Estimated by a model fitted to DFT

We ran estimated HSE on W on the Al site next to Se on the O site in corundum (Al₂O₃) (remark: shallow levels aren't counted) and found that its (3+/2+) defect level below the bottom of the conduction band is 5.6 eV.

When a Fe interstitial next to a F interstitial in baddeleyite-type HfO₂ is calculated with surrogate HSE (remark: shallow levels aren't counted), the (2+/+) defect level below the bottom of the conduction band is 3.64 eV.

We ran ML-HSE on the Si vacancy next to N on the O site in α-quartz SiO₂ (P3₂21) (remark: shallow levels aren't counted) and found that its (-/3-) defect level below the bottom of the conduction band is 2.39 eV.